Q: What does ML-r2SCAN+rVV10 give for Rh (111)/Li2O (111) (remark: this method failed a lab check)?
A: The work of separation is 0.78 J/m².